# Predictions of a model fitted to DFT for known or invented materials (not first-principles results)

tetragonal La2RhIrGa intermetallic (space group P4/nmm, #129) by ML-r²SCAN -> lowest bulk plasmon energy 12.1 eV
tetragonal PmUSn3 intermetallic (space group P4/mmm, #123) by ML-r²SCAN -> lowest bulk plasmon energy 13.9 eV
triclinic GeHf2Si (space group P-1, #2) by ML-r²SCAN -> lowest bulk plasmon energy 18.7 eV
tetragonal Ge2HfIr2Pt2Si2Ti (space group I4mm, #107) by ML-r²SCAN -> lowest bulk plasmon energy 19.6 eV
orthorhombic cerium osmium silicide Ce2OsSi3 (space group Fmmm, #69) by ML-r²SCAN -> lowest bulk plasmon energy 15.7 eV
hexagonal AsC2Nb4Si (space group P-6m2, #187) by ML-r²SCAN -> lowest bulk plasmon energy 21.7 eV
rhombohedral Sc4PdZnAu2 intermetallic (space group R-3m, #166) by ML-r²SCAN -> lowest bulk plasmon energy 12.3 eV
monoclinic Ag2GaS8Sb2Sn (space group P2_1/c, #14) by ML-r²SCAN -> lowest bulk plasmon energy 15.5 eV
Al4Li2F3 (space group P-3m1) by ML-r2SCAN+rVV10 -> lowest bulk plasmon energy 4.9 eV
tetragonal TiRhPbAu9 intermetallic (space group P4/nmm, #129) by ML-r²SCAN -> lowest bulk plasmon energy 13.1 eV
tetragonal Mg8SnIn2 intermetallic (space group P4/mmm, #123) by ML-r²SCAN -> lowest bulk plasmon energy 11.6 eV
tetragonal VMoRuAu intermetallic (space group P4/mmm, #123) by ML-r²SCAN -> lowest bulk plasmon energy 11.4 eV
hexagonal calcium magnesium antimonide Ca3Mg3Sb2 (space group P-62m, #189) by ML-r²SCAN -> lowest bulk plasmon energy 11.7 eV
monoclinic ScTa3Nb2Pt6 intermetallic (space group Cm, #8) by ML-r²SCAN -> lowest bulk plasmon energy 14.0 eV
tetragonal Cu5CaAl2 intermetallic (space group I4/mmm, #139) by ML-r²SCAN -> lowest bulk plasmon energy 13.4 eV
LaRhPtBi2 (space group P4/nmm) by ML-r²SCAN -> lowest bulk plasmon energy 12.5 eV
tetragonal scandium rhodium germanide Sc2RhGe6 (space group P4_2/nnm, #134) by ML-r²SCAN -> lowest bulk plasmon energy 17.1 eV
hexagonal vanadium manganese carbide V2MnC (space group P6_3/mmc, #194) by ML-r²SCAN -> lowest bulk plasmon energy 13.8 eV
Al3RhCu (space group Cmcm) by ML-r²SCAN -> lowest bulk plasmon energy 17.9 eV
Hf2Zr2Mn2Co3Pd7 (space group P4mm) by ML-r²SCAN -> lowest bulk plasmon energy 11.4 eV
tetragonal As5Ba8Sb (space group I-4, #82) by ML-r2SCAN+rVV10 -> lowest bulk plasmon energy 9.7 eV
orthorhombic Ag3Al2Ga12Nb2Pt8Ta3 (space group Cmcm, #63) by ML-r²SCAN -> lowest bulk plasmon energy 16.9 eV
tetragonal La4RhZn3 intermetallic (space group P4/mmm, #123) by ML-r²SCAN -> lowest bulk plasmon energy 11.6 eV
rhombohedral calcium magnesium gallium silicide Ca3Mg15Ga23Si3 (space group R-3, #148) by ML-r²SCAN -> lowest bulk plasmon energy 13.2 eV